## YPt2(110) (Fd-3m) deposited on CdF2(110) (Fm-3m)
ML-r2SCAN+rVV10 results
d_min (film–substrate): 2.16 angstrom